Estimated by a model fitted to DFT

4H-carborundum [P63mc, #186], Ag-Al pair (Ag_{Si}–Al_{Si}) | ML-estimated HSE06 (remark: shallow levels aren't counted) | transition level (3-/4-) above Ev 2.99 eV
cubic scandium sesquioxide [Ia-3, #206], Mg-Cr pair (Mg_{Sc}–Cr_{i}) | ML-HSE06 | pairing energy ((Mg_{Sc}–Cr_{i}) (q = -2) from Mg_{Sc} (q = -1) + Cr_{i} (q = -1), positive means attraction) 0.03 eV